* Gd₄OI₆ (P6₃mc), 300 K: ML-r²SCAN+rVV10 κL (isotopically pure) 0.9 W/m·K
* Ga₂Si (001) (Pnma): ML-LDA work function Φ 4.5 eV
* Ir (Fm-3m), dilute Sn solute: ML-r²SCAN solution energy relative to the elemental solute 0.6 eV
* Co₂SrO₃ (C2/c): ML-r²SCAN high-frequency relative permittivity 5.1
* monolayer ZrS2 on NbN(100): ML-r²SCAN+rVV10 unrelaxed work of separation W_sep 1.7 J/m2
* C₄H₆O₇Sr (110) (P2₁), from the bulk band edges: ML-r²SCAN+rVV10 E_vac − E_VBM 6.7 eV
* amorphous SiO₂/HfO₂ gate stack with 75% Eu–25% Nb oxide dipole layer: ML-r²SCAN (remark: a learned potential made the glass; this method failed a lab check; the HfO2 is largely crystalline) ΔVt -0.31 V
* trigonal Ti₂O (0001)/orthorhombic Cu₃Sn (100) interface: ML-r²SCAN+rVV10 (remark: this method failed a lab check) W_sep 3.7 J/m2
* Ba6PdTi5O18 (P3m1): ML-r²SCAN electron effective mass m* 5 m_e
* strontium orthogermanate (I4/mmm), vacancy-mediated Ge self-diffusion, ion charge: 2, path: the easiest: ML-r²SCAN on a learned potential's paths migration barrier 2.6 eV
* ScP₄ (100) (P2₁/c), from the bulk band edges: ML-HSE06 E_vac − E_VBM 4.7 eV
* In₄BaCs₂B₄N₄ (P6̄m2): ML-r²SCAN+rVV10 E_f -0.9 eV/atom
* a-Zn₀.₅₁In₀.₃₁Sn₀.₁₈O₁.₃₃₅: ML-r²SCAN+rVV10 (remark: a learned potential made the glass) modulus of elasticity 106 GPa
* ZrNiY₂O₆ (P2₁/c): ML-r²SCAN rigidity modulus 76 GPa
* Si (111) with a Ti₂Ga overlayer: ML-r²SCAN interfacial energy σ 0.2 J/m2
* CoCaSi₄O₁₀ (Ccce): ML-r²SCAN+U E_f -3.0 eV/atom
* Ru₅Nb₂ZrB₂ (P4̄3m): ML-r²SCAN plasma frequency 2.0 eV
* TlSbTeO6 (Imma): ML-GW (G0W0 from HSE06) estimated band gap 3.9 eV
* In₀.₃₁₂₅Ga₀.₆₈₇₅As₀.₇₅Sb₀.₂₅/GaP₀.₅₆₂₅Sb₀.₄₃₇₅ (substrate: GaSb(001)): ML-HSE06 + spin-orbit coupling (remark: this method failed a lab check) valence band offset of In₀.₃₁₂₅Ga₀.₆₈₇₅As₀.₇₅Sb₀.₂₅ with respect to GaP₀.₅₆₂₅Sb₀.₄₃₇₅ -0.1 eV
* BaLaLu3In4O13 (P-1), O vacancy: ML-r²SCAN with HSE06 band edges (remark: further charges may be stable) ε(+/0) − Ev 2.8 eV
* monolayer TiS₃/Ru (101̄0): ML-r²SCAN+rVV10 with HSE06 band edges (remark: this method failed a lab check) n-type Schottky barrier height 0.0 eV
* film of Ni (001) on B-terminated CuAl2-structured Ta₂B (001): ML-r²SCAN+rVV10 (remark: this method failed a lab check) W_sep 5.2 J/m2
* MgS₀.₃₁₂₅Te₀.₆₈₇₅/MgTe (substrate: InP(001)): ML-HSE06 + spin-orbit coupling (remark: this method failed a lab check) conduction band offset of MgTe with respect to MgS₀.₃₁₂₅Te₀.₆₈₇₅ 0.1 eV
* double-layer CaHCl: ML-r²SCAN+rVV10 (remark: this method failed a lab check) work of separation W_sep 0.36 J/m2
* LaSi₂TeSe (106) (P4/mmm): ML-r²SCAN surface energy 0.2 J/m2
* a-Si₀.₇₂La₀.₂₂B₀.₀₆OxNy (N/(N+O) = 0.2): ML-r²SCAN (remark: a learned potential made the glass) dielectric constant κ (static) 9
* ZrMgAs₂Se₆ (P1): ML-r²SCAN+rVV10 estimated band gap 1.0 eV
* a-Si₀.₆₅Al₀.₃₂Ti₀.₀₃O₁.₈₄: an ML model of a learned potential mass density ρm 2.3 g/cc
* SiGe (110) with a TiC overlayer: ML-r²SCAN with HSE06 band edges (remark: this method failed a lab check) n-type Schottky barrier height 0.6 eV
* V3As (Pm-3n), (211) surface: an ML model of the study of adsorption in HSE06+D4 (starting from r²SCAN's structures) energy change on hydrogen adsorption using the HSE06 hybrid functional with Grimme's D4 dispersion -1.4 eV
* CuTa2Te4 (P21/m), (10-1) surface: ML-RPBE ΔE_O (RPBE) -0.1 eV
* AlNiF5 (C2/c): ML-r²SCAN+U and HSE06 static εr 5.2